The numbers that follow are not calculations or measurements: all are machine-learned estimates of what the specified method would give. Some random noise has been added.

The segregation energy (dopant energy at the best interface site minus that inside the semiconductor) obtained with ML-predicted r2SCAN for the Be-on-Si substitution in the interfacial region of RhIn/Si(001) (remark: an idealized interface) is -1.85 eV.
The ML-predicted r2SCAN value of the dopant segregation energy (best interface site relative to the semiconductor interior, negative if the interface is preferred) for Se on the Si sublattice at the buried interface of TaRu-covered Si(111) (remark: an idealized interface) is -1.83 eV.
Note on an interface between Mg and Si(001) containing the Sc_i defect (remark: an idealized interface): energy of segregation (dopant at the optimal interface site minus dopant in the semiconductor) with ML-predicted r2SCAN is -1.3 eV.
The bulk-to-interface segregation energy that ML-predicted r2SCAN assigns to an interstitial W atom in the interfacial region of Ca/Si(110) (remark: an idealized interface) is -2.6 eV.
Using ML-predicted r2SCAN, we find that the segregation energy per atom (most stable interface position minus a position inside the semiconductor) for an interface between Nb3Ga and Ge(110) containing an extra Co atom between lattice sites (remark: an idealized interface) is -2.29 eV.
Q: What is the ML-predicted r2SCAN energy of segregation (dopant at the optimal interface site minus dopant in the semiconductor) for the Bi/Ge(111) heterointerface hosting substitutional Sn on the Ge site (remark: an idealized interface)? A: -0.4 eV.
